At the ML-r2SCAN+rVV10 level, YLiSe₂ (P6₃/mmc) shows a shear modulus of 27.7 GPa.